Machine-learning estimates, not calculations

compound  system  theory  remark  thermodynamic charge transition level (+2/+1) from the valence band [eV]
baddeleyite-type HfO2  Mo on Hf's site next to Sc on Hf's site  ML-estimated HSE06  shallow levels aren't counted  0.14